Surrogate-model predictions

Q: What does ML-estimated DFT-HSE06 give for H at an interstitial site next to Mn at an interstitial site in A-La2O3 (remark: shallow levels aren't counted)?
A: The transition level above valence band (+6/+5) is 0.68 eV.

Q: What does ML-predicted DFT-HSE06 give for Cl incorporated on the O sublattice next to Cu at an interstitial site in rutile (TiO2) (remark: shallow levels aren't counted)?
A: The transition level above valence band (+2/+1) is 3.18 eV.

Task: estimate the surrogate DFT-HSE06 result for Ga incorporated on the Al sublattice next to C at an interstitial site in theta-Al2O3 (remark: shallow levels aren't counted).
Answer: transition level above valence band (-1/-2) 5.18 eV

Q: What does estimated DFT-HSE06 give for C on Mg's site next to Zr on Mg's site in MgO (Fm-3m) (remark: shallow levels aren't counted)?
A: The transition level above valence band (-1/-2) is 5.45 eV.

Task: estimate the ML-DFT-HSE06 result for C at an interstitial site next to Cl at an interstitial site in zinc-blende InP (remark: shallow levels aren't counted).
Answer: transition level above valence band (0/-1) 1.05 eV

Task: estimate the estimated DFT-HSE06 result for F on Si's site next to Li on Si's site in diamond cubic Si (Fd-3m) (remark: shallow levels aren't counted).
Answer: transition level above valence band (0/-1) 0.99 eV

Task: estimate the ML-predicted DFT-HSE06 result for As incorporated on the O sublattice next to N incorporated on the O sublattice in α-quartz SiO2 (remark: shallow levels aren't counted).
Answer: transition level above valence band (+3/+2) 0.3 eV

Task: estimate the ML-DFT-HSE06 result for an O-site vacancy next to a Hf interstitial in o-HfO2 (Pca2_1) (remark: shallow levels aren't counted).
Answer: transition level above valence band (+2/+1) 4.42 eV

Q: What does ML-estimated DFT-HSE06 give for Ag incorporated on the Zr sublattice next to W incorporated on the Zr sublattice in baddeleyite (ZrO2) (remark: shallow levels aren't counted)?
A: The transition level above valence band (-1/-2) is 3.6 eV.

Task: estimate the ML-predicted DFT-HSE06 result for Mn incorporated on the In sublattice next to an O interstitial in InGaZnO4 (P2/m) (modeled as an ordered alloy) (remark: shallow levels aren't counted).
Answer: transition level above valence band (0/-2) 2.87 eV

Q: What does estimated DFT-HSE06 give for B incorporated on the Zn sublattice next to O incorporated on the Te sublattice in ZnTe (F-43m) (remark: shallow levels aren't counted)?
A: The transition level above valence band (+1/-1) is 1.91 eV.

Task: estimate the estimated DFT-HSE06 result for Si on Ti's site next to interstitial Cu in tetragonal SrTiO3 (I4/mcm) (remark: shallow levels aren't counted).
Answer: transition level above valence band (+2/+1) 1.68 eV

Task: estimate the ML-predicted DFT-HSE06 result for Hf on Al's site next to In on La's site in rhombohedral LaAlO3 (R-3c) (remark: shallow levels aren't counted).
Answer: transition level above valence band (+1/-1) 5.3 eV

Q: What does ML-DFT-HSE06 give for substitutional Mn next to substitutional N in C (Fd-3m) (remark: shallow levels aren't counted)?
A: The transition level above valence band (+1/0) is 2.59 eV.

Q: What does ML-estimated DFT-HSE06 give for As incorporated on the C sublattice next to F incorporated on the C sublattice in zinc-blende SiC (remark: shallow levels aren't counted)?
A: The transition level above valence band (+1/0) is 2.17 eV.

Q: What does ML-DFT-HSE06 give for B incorporated on the Ce sublattice next to an O interstitial in fluorite CeO2 (remark: shallow levels aren't counted)?
A: The transition level above valence band (-1/-3) is 2.4 eV.

Task: estimate the estimated DFT-HSE06 result for substitutional Ga next to substitutional Zn in diamond-cubic Ge (remark: shallow levels aren't counted).
Answer: transition level above valence band (-1/-2) 0.27 eV

Q: What does ML-estimated DFT-HSE06 give for B incorporated on the In sublattice next to Ta incorporated on the In sublattice in bixbyite In2O3 (Ia-3) (remark: shallow levels aren't counted)?
A: The transition level above valence band (+3/+2) is 0.13 eV.

Q: What does surrogate DFT-HSE06 give for Sn incorporated on the Ge sublattice next to a Ge-site vacancy in zinc-blende Si0.5Ge0.5 (F-43m) (modeled as an ordered alloy) (remark: shallow levels aren't counted)?
A: The transition level above valence band (0/-1) is 0.54 eV.

Task: estimate the ML-DFT-HSE06 result for Ge incorporated on the Hf sublattice next to P incorporated on the Hf sublattice in ordered Hf0.5Zr0.5O2 (Pc) (modeled as an ordered alloy) (remark: shallow levels aren't counted).
Answer: transition level above valence band (-1/-3) 4.52 eV

Task: estimate the surrogate DFT-HSE06 result for K incorporated on the Ga sublattice next to Si incorporated on the Ga sublattice in β-Ga2O3 (remark: shallow levels aren't counted).
Answer: transition level above valence band (+1/0) 1.15 eV

Task: estimate the estimated DFT-HSE06 result for B on W's site next to In on W's site in 2H-WSe2 (P63/mmc) (remark: shallow levels aren't counted).
Answer: transition level above valence band (-2/-3) 1.07 eV

Task: estimate the surrogate DFT-HSE06 result for vanadium at an interstitial site next to vanadium at an interstitial site in zinc-blende GaP (remark: shallow levels aren't counted).
Answer: transition level above valence band (+2/+1) 1.13 eV

Q: What does ML-DFT-HSE06 give for S incorporated on the F sublattice next to a Ca-site vacancy in cubic CaF2 (remark: shallow levels aren't counted)?
A: The transition level above valence band (0/-1) is 3.54 eV.